Estimates from a network trained on simulations for known or invented materials

[ML-r²SCAN] Pr2(Br2O6)(BrO3)4 (P2_1/c): hole mass = 8.8 m_e